Surrogate-model predictions

compound, space group, case, functional, result
2H-aluminium nitride, -, Ga_{Al}–Se_{N}, surrogate HSE06, "binding energy of the complex (Ga_{Al}⁰ + Se_{N}⁰ → (Ga_{Al}-Se_{N})⁰, energy cost of separating the pair) 0.34 eV"
diamond cubic elemental silicon, -, In_{Si}–Na_{Si}, ML-estimated HSE06, "binding energy of the complex (In_{Si}⁻ + Na_{Si}⁰ → (In_{Si}-Na_{Si})⁻, energy cost of separating the pair) 0.97 eV"
monoclinic zirconium oxide, "P21/c, No. 14", Mn_{Zr}–K_{i}, ML-HSE06, "binding energy of the complex (Mn_{Zr}²⁻ + K_{i}⁰ → (Mn_{Zr}-K_{i})²⁻, energy cost of separating the pair) 1.09 eV"
antiferrodistortive strontium titanium oxide, -, P_{O}–Sn_{Sr}, surrogate HSE06, "binding energy of the complex (P_{O}³⁺ + Sn_{Sr}²⁺ → (P_{O}-Sn_{Sr})⁵⁺, energy cost of separating the pair) 0.94 eV"
alpha-stannous oxide, -, Lu_{Sn}–S_{O}, ML-predicted HSE06, "binding energy of the complex (Lu_{Sn}⁻ + S_{O}⁰ + h⁺ → (Lu_{Sn}-S_{O})⁰, energy cost of separating the pair) 0.23 eV"
4H-carborundum, -, As_{C}–Va_{Si}, ML-predicted HSE06, "binding energy of the complex (As_{C}⁺ + Va_{Si}⁴⁻ → (As_{C}-Va_{Si})³⁻, energy cost of separating the pair) 4.03 eV"
zinc-blende gallium(III) arsenide, "F-43m, No. 216", C_{As}–N_{i}, ML-estimated HSE06, "binding energy of the complex (C_{As}⁻ + N_{i}⁻ → (C_{As}-N_{i})²⁻, energy cost of separating the pair) 0.17 eV"
zinc-blende gallium(III) phosphide, -, Ag_{Ga}–Nb_{Ga}, ML-predicted HSE06, "binding energy of the complex (neutral defects, energy cost of separating the pair) 1.92 eV"